Estimates for ideal, clean interfaces

CdSnAs$_{2}$(110) covered by LaRh$_{2}$(110); ML-r2SCAN+rVV10 (remark: this method failed a lab check: work of separation); work of interfacial separation 2.2 J m⁻²
Ga$_{3}$PO$_{7}$(11$\bar{2}$0) covered by AlN(10$\bar{1}$0); ML-r2SCAN+rVV10; work of interfacial separation 2.9 J m⁻²
Ge(100) covered by BaZrO$_{3}$(100); ML-r2SCAN+rVV10; work of interfacial separation 1.5 J m⁻²
Hf$_{2}$Te(001) covered by Rh(100); ML-r2SCAN+rVV10; work of interfacial separation 3 J m⁻²
TiN(001)/VC(110) (rock salt structure) stack; ML-r2SCAN+rVV10 (remark: this method has passed no lab check, and failed one on pairs that react); work of separation (WoS) 2.7 J m⁻²
Pna21 ZnSiN2(010) on Pbca HfO2(010); ML-r2SCAN+rVV10; work of interfacial separation 4.1 J m⁻²
TiAl$_{3}$(101) covered by Nb$_{2}$Se(001); ML-r2SCAN+rVV10; work of interfacial separation 1.8 J m⁻²
Dy(10$\bar{1}$1) covered by ZrB$_{2}$(0001); ML-r2SCAN+rVV10; work of interfacial separation 4.3 J m⁻²
La$_{2}$O$_{2}$S(01$\bar{1}$1) covered by BaO(100); ML-r2SCAN+rVV10; work of interfacial separation 0.8 J m⁻²
MgO(100) covered by HgCdTe$_{2}$(001) [zincblende (100)]; ML-r2SCAN+rVV10; work of interfacial separation 0.3 J m⁻²
Mn$_{2}$Au(103) covered by LaCu$_{2}$(10$\bar{1}$1); ML-r2SCAN+rVV10; work of interfacial separation 2.3 J m⁻²
Cu(111)/SrMoO$_{3}$(110) (cubic perovskite structure) stack; ML-r2SCAN+rVV10 (remark: this method has passed no lab check, and failed one on pairs that react); work of separation (WoS) 1.4 J m⁻²
Ga(010)/LiYF$_{4}$(101) (scheelite structure) stack; ML-r2SCAN+rVV10 (remark: this method failed a lab check: a work of adhesion's change between two substrates); work of separation (WoS) 0.4 J m⁻²
TiB$_{2}$(0001) covered by Nb$_{3}$B$_{2}$(111); ML-r2SCAN+rVV10; work of interfacial separation 5.4 J m⁻²
CaMg$_{2}$As$_{2}$(0001) covered by ZnCl$_{2}$(100); ML-r2SCAN+rVV10; work of interfacial separation 0.8 J m⁻²
Pm-3m RuAl(111) on Im-3m K(110); ML-r2SCAN+rVV10; work of interfacial separation 1.4 J m⁻²
P63/mmc Zr2InN(0001) on P-3m1 SrMg2N2(10-11); ML-r2SCAN+rVV10 (remark: this method failed a lab check: work of separation); work of interfacial separation 1.1 J m⁻²
LiTl(100) covered by V$_{3}$Sb(100); ML-r2SCAN+rVV10; work of interfacial separation 2.2 J m⁻²
CaTe(100) covered by NbB$_{2}$(0001); ML-r2SCAN+rVV10 (remark: this method failed a lab check: work of separation); work of interfacial separation 1.4 J m⁻²
BaPdS$_{2}$(010) covered by MgAl$_{2}$C$_{2}$(0001); ML-r2SCAN+rVV10; work of interfacial separation 0.9 J m⁻²
NiF$_{2}$(100) covered by Nb(100); ML-r2SCAN+rVV10 (remark: this method failed a lab check: work of separation); work of interfacial separation 1.3 J m⁻²
HfS$_{2}$(0001) covered by NiSb(10$\bar{1}$0); ML-r2SCAN+rVV10 (remark: this method failed a lab check: work of separation); work of interfacial separation 0.3 J m⁻²
I41/a BaMoO4(112) on Pnma YCuS2(101); ML-r2SCAN+rVV10; work of interfacial separation 0.6 J m⁻²
YPO$_{4}$(110) covered by MgTa$_{2}$O$_{6}$(100); ML-r2SCAN+rVV10; work of interfacial separation 1.7 J m⁻²